Surrogate-model predictions

crystal  space group  case  theory  remark  result
bixbyite In2O3  Ia-3  complex of Nb in place of one In atom and a Zn atom occupying an In site  ML-estimated HSE06  shallow levels aren't counted  +2/+1 charge-state transition energy above the VBM 0.19 eV
rock-salt MgO  -  Al on Mg's site next to interstitial Li  surrogate HSE06  shallow levels aren't counted  position of the +2/0 level above the VBM 6.33 eV
beta-Si3N4  P63/m  Te_N-Ti_Si complex  estimated HSE06  shallow levels aren't counted  location of ε(+3/+2) above the valence band edge 0.18 eV
zinc-blende GaP  -  Se on the P sublattice as a nearest neighbour of the Nb-on-Ga substitution  surrogate HSE06  shallow levels aren't counted  (+1/0) level measured from the valence band maximum 1.67 eV
bulk hexagonal BN  -  B monovacancy with In occupying one B site as its nearest neighbour  surrogate HSE06  shallow levels aren't counted  0/-1 thermodynamic level (from VBM) 2.42 eV
Hf0.5Zr0.5O2 in hafnia's polar orthorhombic form, with Hf and Zr in alternate (001) planes  -  Cu on Zr's site next to Zn on Hf's site  ML-HSE06  shallow levels aren't counted  -1/-2 charge-state transition energy above the VBM 1.35 eV
alpha-quartz SiO2  -  F replacing an O atom paired with a C_i interstitial  ML-predicted HSE06  shallow levels aren't counted  0/-1 ionization level above the VBM 4.39 eV
InGaZnO4  P2/m  Ga vacancy adjacent to the Ga-on-In substitution, an ordered alloy  ML-estimated HSE06  shallow levels aren't counted  transition level for +1/0 relative to the VBM 0.57 eV
B4 ZnO  -  interstitial Cr next to the Cu_Zn substitutional defect  ML-predicted HSE06  shallow levels aren't counted  +1/0 level, VBM-referenced 2.16 eV
2H-WSe2  P63/mmc  molybdenum in place of one tungsten atom paired with zinc on the tungsten site  surrogate HSE06  shallow levels aren't counted  transition level above valence band (0/-1) 0.37 eV
monoclinic HfO2  -  1NN complex of substitutional Fe on the Hf site with one C atom in place of a host Hf atom  surrogate HSE06  shallow levels aren't counted  thermodynamic -4/-6 level above the valence band 5.47 eV
diamond-cubic Ge  Fd-3m  interstitial K next to interstitial N  ML-predicted HSE06  shallow levels aren't counted  position of the +2/+1 level above the VBM 0.02 eV
wurtzite GaN  -  first-neighbour pair formed by a single Sr atom replacing Ga and a single Fe atom replacing Ga  ML-HSE06  shallow levels aren't counted  transition level above valence band (0/-1) 0.92 eV
rhombohedral LaAlO3  R-3c  Al monovacancy next to Mn at a site normally held by La  ML-predicted HSE06  shallow levels aren't counted  transition level for -2/-3 relative to the VBM 1.72 eV
zirconium silicate  No. 141  vanadium at an interstitial site complexed with Zn replacing Zr  ML-predicted hybrid DFT (HSE06)  shallow levels aren't counted  transition level above valence band (-1/-2) 5.94 eV
diamond cubic Si  -  Al at a substitutional site neighboring a vanadium interstitial  ML-predicted hybrid DFT (HSE06)  shallow levels aren't counted  (+/0) charge transition level above the VBM 0.88 eV
monoclinic ZrO2  -  C on Zr's site next to interstitial Be  surrogate HSE06  shallow levels aren't counted  -2/-3 level relative to the VBM 4.88 eV
fluorite CeO2  -  complex of Nb at a Ce site and substitutional Sc on the Ce sublattice  ML-HSE06  shallow levels aren't counted  0/-1 level relative to the VBM 3.24 eV
anatase (TiO2)  -  Se at a site normally held by O directly beside Ni at an interstitial site  ML-estimated HSE06  shallow levels aren't counted  thermodynamic charge transition level (+2/+1) from the valence band 2.46 eV
zinc-blende InP  -  Ba on In's site next to F on P's site  ML-HSE06  shallow levels aren't counted  E(+1/0) − E_VBM 1.19 eV
cubic Y2O3  -  nearest-neighbour configuration of Si substituting for O and interstitial Be  estimated HSE06  shallow levels aren't counted  +1/0 level relative to the VBM 2.97 eV
wurtzite BeO  -  interstitial Cr next to interstitial Na  surrogate HSE06  shallow levels aren't counted  +4/+3 ionization level above the VBM 1.33 eV
C  Fd-3m  V_C-Li_i complex  ML-HSE06  shallow levels aren't counted  transition level for -1/-2 relative to the VBM 4.87 eV
corundum (Al2O3)  -  F_O-C_i pair  ML-estimated HSE06  shallow levels aren't counted  location of ε(0/-1) above the valence band edge 4.84 eV